Surrogate-model predictions

With ML-r2SCAN meta-GGA, we obtain for S migration by the vacancy mechanism in TaC in Fm-3m (rock-salt, on Ta's site, paired with a vacancy of Ta) a migration barrier of 4.57 eV. Calculations on N migration by the interstitial mechanism in Al2O3 in C2/m (θ-phase, charge +3) with ML-r2SCAN meta-GGA yield a migration barrier of 1.74 eV. With surrogate r2SCAN meta-GGA, we obtain for nickel-vacancy-assisted migration of nickel-site beryllium in NiSi₂ (nickel disilicide) in No. 225 (fluorite-type) a migration barrier of 3.02 eV. Calculations on oxygen-vacancy-assisted migration of oxygen-site carbon in SnO (stannous oxide) in No. 129 (tetragonal, doubly positive) with ML-estimated HSE06 hybrid DFT yield a migration barrier of 1.44 eV.